Estimated by a model fitted to DFT

Task: estimate the estimated r2SCAN+rVV10 result for Pm-3m NiAl (110) on an I4/mcm CuAl2 (110) substrate.
Answer: W_sep 2.77 J m-2

Task: estimate the estimated r2SCAN+rVV10 result for P-4m2 HgCdTe2(112) [zincblende (110)] on P-3m1 SrMg2N2(0001).
Answer: W_sep 0.51 J m-2

Task: estimate the estimated r2SCAN+rVV10 result for Pm-3m TbMg (100) on a Fm-3m YP (100) substrate.
Answer: W_sep 1.76 J m-2

Q: What does estimated r2SCAN+rVV10 give for Pm-3m RuAl (100) on a P2/c YTaO4 (010) substrate (remark: this method failed a lab check: work of separation)?
A: The W_sep is 1.39 J m-2.

Task: estimate the estimated r2SCAN+rVV10 result for P6_3/mmc Cr2AlC (0001) on an I-4 Ni3P (101) substrate.
Answer: W_sep 4.64 J m-2

Q: What does estimated r2SCAN+rVV10 give for P2_1/c TaON (100) on an Ima2 Ca2Al2O5 (010) substrate?
A: The W_sep is 1.9 J m-2.

Task: estimate the estimated r2SCAN+rVV10 result for the Ag (111)/Re-terminated rhenium diboride-type ReB2 (0001) interface (remark: this method has passed no lab check, and failed one on pairs that react).
Answer: W_sep 2.98 J m-2

Q: What does estimated r2SCAN+rVV10 give for P63/mmc Tc(10-11) on Pnma YScO3(110) (remark: this method failed a lab check: work of separation)?
A: The W_sep is 1.83 J m-2.

Task: estimate the estimated r2SCAN+rVV10 result for Pca2_1 CoAsS (010) on a Cmc2_1 Bi2GeO5 (100) substrate.
Answer: W_sep 1.47 J m-2

Task: estimate the estimated r2SCAN+rVV10 result for Cmcm Sr2Ta2O7(010) on I-42d MgSiAs2(001).
Answer: W_sep 0.62 J m-2

Task: estimate the estimated r2SCAN+rVV10 result for Pm-3n Mo3Ge (111) on a Fm-3m Co (100) substrate.
Answer: W_sep 4.1 J m-2

Q: What does estimated r2SCAN+rVV10 give for Fm-3m Fe3Si (100) on a Fm-3m Ba2MgWO6 (100) substrate (remark: this method failed a lab check: work of separation)?
A: The W_sep is 3.43 J m-2.

Task: estimate the estimated r2SCAN+rVV10 result for P4/mmm MnIr (112) on a Pm-3m ZrRu (110) substrate.
Answer: W_sep 4.33 J m-2

Q: What does estimated r2SCAN+rVV10 give for P4/nmm InBi (001) on a P4_132 Mo3Al2C (100) substrate?
A: The W_sep is 1.85 J m-2.

Task: estimate the estimated r2SCAN+rVV10 result for Im-3m Fe (100) on a P6/mmm SrAg5 (11-21) substrate.
Answer: W_sep 2.11 J m-2

Q: What does estimated r2SCAN+rVV10 give for I4/mmm In (001) on a P2_1 HfZrO4 (001) [ferroelectric hafnia (100)] substrate (remark: this method failed a lab check: work of separation)?
A: The W_sep is 0.55 J m-2.

Task: estimate the estimated r2SCAN+rVV10 result for P6_3/mmc Cr2AlC (0001) on a Pa-3 PdAs2 (111) substrate.
Answer: W_sep 3.63 J m-2

Task: estimate the estimated r2SCAN+rVV10 result for I4/mcm Ta5Si3 (110) on a Pm-3n Mo3Ge (110) substrate.
Answer: W_sep 5.25 J m-2

Task: estimate the estimated r2SCAN+rVV10 result for P4/mmm MnAl (001) on a P6_3/mmc AuSn (10-11) substrate.
Answer: W_sep 2.69 J m-2

Task: estimate the estimated r2SCAN+rVV10 result for Fm-3m PbS (110) on a F-43m YPtSb (110) substrate.
Answer: W_sep 1.11 J m-2

Q: What does estimated r2SCAN+rVV10 give for P6_3/mmc Tc (10-11) on a Cmcm VB (111) substrate?
A: The W_sep is 5.65 J m-2.

Q: What does estimated r2SCAN+rVV10 give for Cmcm ScGe (001) on a Cmcm CsCuO (110) substrate (remark: this method failed a lab check: work of separation)?
A: The W_sep is 0.48 J m-2.

Task: estimate the estimated r2SCAN+rVV10 result for Fm-3m SrF2 (110) on a F-43m ThNiSn (110) substrate.
Answer: W_sep 0.79 J m-2

Q: What does estimated r2SCAN+rVV10 give for Fm-3m Li3Sb (111) on a Fm-3m Na2S (111) substrate?
A: The W_sep is 0.71 J m-2.

Task: estimate the estimated r2SCAN+rVV10 result for Pm-3m NiAl (111) on a P6_3/mmc C (0001) substrate.
Answer: W_sep 0.68 J m-2

Q: What does estimated r2SCAN+rVV10 give for Pm-3m Ti3InN (100) on a P6_3mc InN (10-10) substrate (remark: this method failed a lab check: work of separation)?
A: The W_sep is 2.75 J m-2.

Q: What does estimated r2SCAN+rVV10 give for P4/nmm AgLaOS(001) on F-43m CdTe(100)?
A: The W_sep is 0.97 J m-2.

Task: estimate the estimated r2SCAN+rVV10 result for R-3m B13C2 (01-15) on a Pm-3m LuMg (110) substrate.
Answer: W_sep 4.05 J m-2

Task: estimate the estimated r2SCAN+rVV10 result for Pm-3m NdCd(110) on Fm-3m Li2Te(111) (remark: this method failed a lab check: work of separation).
Answer: W_sep 0.78 J m-2

Task: estimate the estimated r2SCAN+rVV10 result for Fm-3m Rb2Se (110) on a F-43m SiGe (110) substrate.
Answer: W_sep 0.77 J m-2

Q: What does estimated r2SCAN+rVV10 give for I4/m Nb5Se4(100) on P42/mnm Bi2MgO6(110) (remark: this method failed a lab check: work of separation)?
A: The W_sep is 2.01 J m-2.

Q: What does estimated r2SCAN+rVV10 give for P6_3/mmc Ru (10-10) on a R-3m B6O (10-11) substrate (remark: this method failed a lab check: work of separation)?
A: The W_sep is 3.94 J m-2.